Output of a DFT surrogate for materials that may not exist (not calculations):

Within ML-r²SCAN+rVV10, Dy2O3(110) on top of MgSiN2(010) (remark: this method failed a lab check) is found to have a work of separation W_sep of 1.88 J/m^2.

Within ML-r²SCAN, the (100) surface of Si6As6IrRh (P21/m) (from the bulk band edges) is found to have an ionization energy of 5.17 eV.

amorphous silicon calcium boron zirconium oxynitride (Ca/(Si+Ca+B+Zr) = 0.09, B/(Si+Ca+B+Zr) = 0.08, Zr/(Si+Ca+B+Zr) = 0.06, N/(N+O) = 0.4) was studied in ML-r²SCAN+rVV10 (remark: a learned potential made the glass), where its ΔE_form equals -2.19 eV atom⁻¹.

F7TlZr(1 0 0) surface (P21/c) was studied in ML-RPBE, where its *OH adsorption energy ΔE from RPBE equals 2.08 eV.

Pb(100) on top of ZnO(10-10) was studied in ML-r²SCAN+rVV10 (remark: this method failed a lab check), where its work of separation W_sep equals 0.85 J/m^2.

Within ML-r²SCAN, Ag3AuF12 (P-1) is found to have a formation energy per atom of -1.17 eV atom⁻¹.

single-layer MoSi2N4/TaN(100) was studied in ML-r²SCAN+rVV10, where its work of separation without relaxation equals 0.85 J/m^2.

Sb(0001) on top of TiO2(001) (anatase type) was studied in ML-r²SCAN+rVV10 with HSE06 band edges, where its n-SBH equals 0.25 eV.

CaF5Ti (C2/c) was studied in ML-r²SCAN+U, where its rigidity modulus equals 30.3 GPa.

Within ML-r²SCAN, amorphous aluminum silicon lanthanum oxynitride (Si/(Al+Si+La) = 0.36, La/(Al+Si+La) = 0.13, N/(N+O) = 0.12) (remark: a learned potential made the glass) is found to have an energy of formation per atom of -2.89 eV atom⁻¹.

Within ML-r²SCAN, a neutral oxygen vacancy defect in Co2LaO6Y (I4/m) (O-rich) is found to have an energy of formation of 3.33 eV.

Within ML-HSE, BaGa2O4(1 0 0) surface (Fddd) (from the bulk band edges) is found to have an ionization energy of 6.78 eV.

A thulium-for-cadmium substitution in CdCsHoTe3 (Cmcm) was studied in ML-HSE (remark: further charges may be stable; 4f levels left out), where its E(+1/0) - E_VBM equals 1.90 eV.

Hydrogen in an interstitial position in As2Hf2IrRh (Pm) (optimal growth conditions for forming the defect) was studied in ML-r²SCAN with HSE06 band edges (remark: further charges may be stable), where its defect formation energy with E_F halfway between the VBM and CBM equals 1.39 eV.

Nb5Ta4Zr(1 0 3) surface (P4/mmm) was studied in an ML model of the study of adsorption in HSE06+D4 (starting from r²SCAN's structures), where its H* adsorption energy ΔE_ads (hybrid DFT, HSE06+D4) equals -1.30 eV.

Within ML-r²SCAN, amorphous Sc62Si38 oxynitride with 30% N (remark: a learned potential made the glass) is found to have an energy of formation per atom of -2.75 eV atom⁻¹.

Within ML-r²SCAN+U and HSE06, ordered GdAl0.5Ga0.5O3 (P-1) is found to have a high-frequency dielectric constant of 4.03.

the crystalline Pt3Al–a-SiO2 interface was studied in ML-r²SCAN (remark: a learned potential made the glass; this method failed a lab check), where its effective metal work function equals 5.02 eV.

Within ML-r²SCAN, BeCl4Li2 (Pmn21) is found to have a conduction-band effective mass of 0.48 m0.

Within ML-GW (G0W0 from r²SCAN), Mg3Si4O11F4 (Cc) is found to have an estimated bandgap energy of 7.91 eV.

Within ML-r²SCAN, an Y3Au2 contact on InGaAs2(110) is found to have a specific interface energy γ_i of -1.40 J/m^2.

Within ML-r²SCAN, Cs3Ga3O8Pt (R-3m) is found to have a conduction-band effective mass of 0.87 m0.

Within ML-r²SCAN, a neutral nickel vacancy defect in La3NiPt (R3) (Ni-rich) is found to have an energy of formation of 0.72 eV.

A zirconium-for-yttrium substitution in yttrium(III) fluoride (Pnma) was studied in an ML model of the study of a defect (r²SCAN, against HSE06's band edges, with one trapped carrier's self-interaction removed) (remark: further charges may be stable), where its defect formation energy at mid-gap under the most favorable growth conditions equals -1.33 eV.

Within ML-r²SCAN+rVV10, amorphous Si59Sr28B13 oxynitride with 47% N (remark: a learned potential made the glass) is found to have an elastic modulus of 90 GPa.

Within ML-HSE, BaB38N38 (P-1) is found to have a high-frequency dielectric constant of 3.82.

ordered Ta0.8Nb0.2B (P63/mmc) was studied in ML-r²SCAN, where its bulk elastic modulus equals 291 GPa.

Within ML-r²SCAN, Mg in Ti at 650 K is found to have an intergranular segregation free energy of -0.17 eV.

AlCdNSe(11-20) surface (R3m) was studied in ML-r²SCAN+rVV10, where its ionization energy equals 5.64 eV.

amorphous La0.35Zr0.35Ta0.19Si0.11 alloy was studied in ML-r²SCAN (remark: a learned potential made the glass; the modulus is about 15% above a fully relaxed glass's), where its elastic modulus equals 52.5 GPa.

C4Ge7NbY6 (Pmmn) was studied in ML-r²SCAN, where its ω_p equals 3.05 eV.

Within ML-r²SCAN+rVV10, Be3Cd2Mg3S8 (C222) is found to have a lattice contribution to the thermal conductivity at 300 K (directional average, single isotope per element, r2SCAN + BTE) of 8.5 W m-1 K-1.